Surrogate-model predictions

{"compound": "monoclinic zirconium dioxide", "system": "Si_O–Ni_i pair", "method": "ML-predicted HSE06", "remark": "shallow levels aren't counted", "E(-1/0) - E_VBM [eV]": 3.42}
{"compound": "rutile titania", "space_group": "P42/mnm, #136", "system": "Cl_O–N_O pair", "method": "ML-HSE06", "remark": "shallow levels aren't counted", "E(+6/+8) - E_VBM [eV]": 0.58}
{"compound": "cubic yttria", "space_group": "Ia-3, #206", "system": "Ag_Y–Zn_Y pair", "method": "surrogate HSE06", "complex binding energy for neutral defects (positive = bound) [eV]": 1.02}
{"compound": "cubic calcium fluoride", "system": "C_Ca–C_F pair", "method": "ML-estimated HSE06", "complex binding energy for neutral defects (positive = bound) [eV]": 5.49}
{"compound": "α-quartz silicon dioxide", "space_group": "P3221, #154", "system": "Be_i–Cr_i pair", "method": "ML-predicted HSE06", "remark": "shallow levels aren't counted", "E(0/+1) - E_VBM [eV]": 5.66}
{"compound": "zinc blende indium(III) phosphide", "space_group": "F-43m, #216", "system": "C_In–S_P pair", "method": "surrogate HSE06", "complex binding energy for neutral defects (positive = bound) [eV]": 1.22}
{"compound": "AlN", "space_group": "P63mc", "system": "Hf migration by the interstitial mechanism, wurtzite, charge 0", "method": "estimated r2SCAN", "migration barrier [eV]": 1.91}
{"compound": "zinc blende aluminum arsenide", "system": "In_Al–F_i pair", "method": "estimated HSE06", "complex binding energy for In_Al^× + F_i^• ⇌ (In_Al–F_i)^• (positive = bound) [eV]": -0.02}
{"compound": "Si2N2O (disilicon dinitride oxide)", "space_group": "Cmc21, #36", "system": "O_Si–S_N pair", "method": "surrogate HSE06", "complex binding energy for O_Si^× + S_N^• ⇌ (O_Si–S_N)^• (positive = bound) [eV]": 2.04}
{"compound": "α-germanium", "system": "Bi_Ge–O_Ge pair", "method": "ML-HSE06", "complex binding energy for Fermi level in the middle of the gap (positive = bound) [eV]": 1.23}
{"compound": "cubic scandia", "space_group": "Ia-3, #206", "system": "Fe_Sc–In_Sc pair", "method": "ML-estimated HSE06", "remark": "shallow levels aren't counted", "E(-2/-1) - E_VBM [eV]": 5.36}
{"compound": "β-gallium(III) oxide", "space_group": "C2/m, #12", "system": "Na_Ga–Co_i pair", "method": "estimated HSE06", "complex binding energy for neutral defects (positive = bound) [eV]": 6.36}